All values below are estimates from a machine-learned model of what the named method would give, not calculations or measurements. Some random noise has been added.

Method: surrogate HSE06; property: defect-pair binding energy (all species neutral, positive for attraction); structure: the Be-on-Mo substitution with O at a site normally held by S as its nearest neighbour in bulk 2H-MoS2; value: 0.8 eV.
For a single Ti interstitial in the first coordination shell of the Au interstitial in diamond (remark: all defects neutral), the surrogate HSE06 defect-defect binding energy is 3.20 eV.
The surrogate HSE06 prediction for the defect-pair binding energy of an interstitial H atom in the first coordination shell of an extra Al atom between lattice sites in θ-Al2O3 (remark: all defects neutral) is about 2.1 eV.
Surrogate HSE06 binding energy (neutral pair relative to its separate neutral parts, positive if bound) for Cr at an interstitial site as a nearest neighbour of a single H atom replacing O in monoclinic HfO2: 2.9 eV.
According to surrogate HSE06, the complex binding energy (sum of the two neutral formation energies minus that of the neutral pair) for a defect pair in zinc-blende GaP with the O_i defect next to the H_P substitutional defect equals about 2.8 eV.
The surrogate HSE06 number for the pair binding strength (energy by which the neutral pair lies below its separate neutral constituents) of the 1NN complex of an extra S atom between lattice sites with S substituting for As in zinc-blende GaAs is 1.3 eV.
We report the surrogate HSE06 binding energy (cost of moving the two defects far apart, all species neutral) for the Se-on-O substitution immediately neighbouring one Cr atom in place of a host Ce atom in CeO2 as 2.4 eV.
For the Cr_i defect and Ge at a site normally held by In side by side in In2O3 (remark: all defects neutral), surrogate HSE06 gives the pairwise binding energy as about 0.52 eV.
For the nearest-neighbour pair of interstitial Zn and the Cu_i defect in cuprite Cu2O, the surrogate HSE06 binding energy (cost of moving the two defects far apart, all species neutral) is 1.39 eV.
[surrogate HSE06] The neutral-pair binding energy for a complex of an extra S atom between lattice sites and an extra Nb atom between lattice sites at nearest-neighbour separation in GaN is 3.4 eV.
If surrogate HSE06 is used for one Se atom in place of a host O atom and Ca on the Si sublattice on neighbouring sites in Si2N2O (Cmc21), the resulting neutral complex binding energy is 2.40 eV.
What does surrogate HSE06 give for the binding energy of the first-neighbour pair formed by interstitial Hf and an extra Cr atom between lattice sites in In0.5Ga0.5As, with In and Ga in alternate (001) planes (the real alloy is mostly random) (remark: all defects neutral)? 1.52 eV.
The pair binding energy (energy of the isolated neutral defects minus that of the neutral pair) for a single Ga vacancy in the first coordination shell of F substituting for As in InGaAs2 (P-4m2), according to surrogate HSE06, is 2.2 eV.
Result for the V_O defect as a nearest neighbour of a single Sn atom replacing N in Si2N2O, surrogate HSE06 level, neutral-pair binding energy: 3.0 eV.
